Q: What does ML-r²SCAN+rVV10 give for P-3m1 Sc2C(0001) on Immm CsS(101), fit 2 (remark: this method failed a lab check)?
A: The work of separation W_sep is 1.58 J/m2.

Task: estimate the ML-r²SCAN+rVV10 result for Rh(100) on top of LuPd(100) (remark: this method failed a lab check).
Answer: work of separation W_sep 4.63 J/m2

Q: What does ML-r²SCAN+rVV10 give for P63/mmc Mg(0001) on R-3 CaPtF6(01-12) (remark: this method failed a lab check)?
A: The work of separation W_sep is 4.92 J/m2.

Task: estimate the ML-r²SCAN+rVV10 result for YN(100) on top of XeIF7(001) (remark: this method failed a lab check).
Answer: work of separation W_sep 1.16 J/m2